{"formula": "TbMnO4", "sg": "I41/amd, No. 141", "case": "neutral vacancy on the Mn sublattice (VMn), Mn-rich growth conditions", "xc": "ML-r2SCAN+U", "energy of formation [eV]": 9.36}
{"formula": "Sc8CoZr31N40", "sg": "P4/m, No. 83", "case": "neutral vacancy on the N sublattice (VN), N-rich growth conditions", "xc": "ML-r2SCAN", "energy of formation [eV]": 1.61}
{"formula": "C14H10N2O4S", "sg": "P-1, No. 2", "case": "neutral vacancy on the C sublattice (VC), C-rich growth conditions", "xc": "ML-r2SCAN", "energy of formation [eV]": 0.29}
{"formula": "Zr7Ta4Tl2Rh2C7", "sg": "Cm, No. 8", "case": "neutral vacancy on the Rh sublattice (VRh), Rh-rich growth conditions", "xc": "ML-r2SCAN", "energy of formation [eV]": 1.88}
{"formula": "Na6Al14As6Se15", "sg": "C222, No. 21", "case": "neutral vacancy on the Se sublattice (VSe), Se-rich growth conditions", "xc": "ML-r2SCAN+rVV10", "energy of formation [eV]": 3.31}
{"formula": "LiMn2In5", "sg": "Cmmm, No. 65", "case": "neutral vacancy on the Mn sublattice (VMn), Mn-rich growth conditions", "xc": "ML-r2SCAN", "energy of formation [eV]": 0.35}
{"formula": "MnCoIr5Pd", "sg": "P42nm, No. 102", "case": "neutral vacancy on the Mn sublattice (VMn), Mn-rich growth conditions", "xc": "ML-r2SCAN", "energy of formation [eV]": 2.63}
{"formula": "Sr3Ta12As6Se16O32", "sg": "Cm, No. 8", "case": "neutral vacancy on the O sublattice (VO), O-rich growth conditions", "xc": "ML-r2SCAN", "energy of formation [eV]": 3.29}
{"formula": "FeGa2SnO6", "sg": "P1, No. 1", "case": "neutral vacancy on the O sublattice (VO), O-rich growth conditions", "xc": "ML-r2SCAN+U", "energy of formation [eV]": 4.35}
{"formula": "Ta2Fe6C", "sg": "I4/mmm", "case": "neutral Ta vacancy, Ta-rich", "xc": "ML-r2SCAN", "energy of formation [eV]": 3.30}
{"formula": "Sc3Pt4", "sg": "R-3", "case": "neutral Sc vacancy, Sc-rich", "xc": "ML-r2SCAN", "energy of formation [eV]": 3.51}
{"formula": "Ag22Cu8WTa8MoTe40", "sg": "P-4, No. 81", "case": "neutral vacancy on the Cu sublattice (VCu), Cu-rich growth conditions", "xc": "ML-r2SCAN", "energy of formation [eV]": 0.90}